These calculated values have been blurred a little, so none is exact

Q: What does approximate DFT-HSE06 give for Ba on Hf's site next to W on Hf's site in monoclinic HfO2 [P21/c]?
A: The donor ionization energy (+1/0) is 5.1 eV.

Q: What does approximate DFT-HSE06 give for the calcium–germanium complex (Ca_{Zr}–Ge_{Zr}) in monoclinic zirconium oxide [P21/c]?
A: The transition level (-2/-4) below E_c is 1.06 eV.

Q: What does approximate DFT-HSE06 give for the calcium–vacancy complex (Ca_{Ga}–V_{Ga}) in hexagonal gallium(III) nitride (remark: the host may rearrange around Ca_Ga–v_Ga(0); Ca_Ga–v_Ga can rearrange into a lower defect)?
A: The complex binding energy (E_F at midgap, positive means attraction) is 0.75 eV.

Q: What does approximate DFT-HSE06 give for the boron–carbon complex (B_{Si}–C_{Si}) in 4H-carborundum?
A: The complex binding energy (B_{Si}⁻¹ + C_{Si}⁰ → (B_{Si}-C_{Si})⁻¹, positive means attraction) is 0.14 eV.